According to ML-r²SCAN+rVV10, the Zr5As2S4 bilayer (remark: this method failed a lab check) has a W_sep of 0.378 J m⁻².

According to ML-r²SCAN+rVV10, the NiSSe3 bilayer (remark: this method failed a lab check) has a W_sep of 0.326 J m⁻².

According to ML-r²SCAN+rVV10, bilayer HfGeTe4 (remark: this method failed a lab check) has a W_sep of 0.345 J m⁻².

According to ML-r²SCAN+rVV10, the FeTe bilayer (remark: this method failed a lab check) has a W_sep of 0.324 J m⁻².

At the ML-r²SCAN+rVV10 level, bilayer Lu2S2O (remark: this method failed a lab check) shows a W_sep of 0.370 J m⁻².

According to ML-r²SCAN+rVV10, the YOF bilayer (remark: this method failed a lab check) has a W_sep of 0.402 J m⁻².

At the ML-r²SCAN+rVV10 level, two-layer As2S3 (bulk space group 2) (remark: this method failed a lab check) shows a W_sep of 0.261 J m⁻².

According to ML-r²SCAN+rVV10, bilayer TiTaCd4 (remark: this method failed a lab check) has a W_sep of 0.410 J m⁻².